# Output of a DFT surrogate (not calculations)

ML-r2SCAN run on Bi2ZrHfSb2O12 in P2_1, calculated at 300 K finished: median mean free path Λ of thermal energy carriers = 15.4 nm